ML-r2SCAN+rVV10 gives trifluorosulfonium tetrafluoroborate (P6<sub>3</sub>mc) a bulk modulus K of 13 GPa.
ML-DFT (r2SCAN) predicts that Ge<sub>3</sub>La<sub>2</sub>Mn<sub>2</sub> (I2<sub>1</sub>3) has a bulk modulus K of 67 GPa.